{"compound": "KLi7Se4", "space_group": "Fm-3m", "system": "Li migration by the interstitial mechanism, charge: 1, path: the easiest", "method": "ML-HSE06 on a learned potential's paths", "diffusion energy barrier [eV]": 0.49}
{"compound": "HfGa3", "space_group": "P63/mmc", "system": "vacancy-mediated gallium self-diffusion, path: the easiest", "method": "ML-r2SCAN on a learned potential's paths", "diffusion energy barrier [eV]": 0.43}
{"compound": "SnTeO4", "space_group": "Pnc2", "system": "O migration by the vacancy mechanism, charge: -2, path: the easiest", "method": "ML-r2SCAN on a learned potential's paths", "diffusion energy barrier [eV]": 0.75}
{"compound": "C14H16O3", "space_group": "P21/m", "system": "vacancy-mediated carbon self-diffusion, ion charge: 1, path: the easiest", "method": "ML-HSE06 on a learned potential's paths", "diffusion energy barrier [eV]": 0.99}
{"compound": "Ba3Sr3V2Sb4O21", "space_group": "Pnma", "system": "vacancy-mediated strontium self-diffusion, ion charge: 2, path: the easiest", "method": "ML-r2SCAN on a learned potential's paths", "diffusion energy barrier [eV]": 2.64}
{"compound": "Ra2ZnO3", "space_group": "C2/c", "system": "O migration by the vacancy mechanism, charge: -2, path: the easiest", "method": "ML-HSE06 on a learned potential's paths", "diffusion energy barrier [eV]": 0.52}
{"compound": "CePt5Sb", "space_group": "P-1", "system": "Pt_{i} diffusion, path: the easiest", "method": "ML-r2SCAN on a learned potential's paths", "diffusion energy barrier [eV]": 0.92}
{"compound": "Sr2Ga3Sb", "space_group": "Fmmm", "system": "vacancy-mediated strontium self-diffusion, path: the easiest", "method": "ML-r2SCAN on a learned potential's paths", "diffusion energy barrier [eV]": 1.64}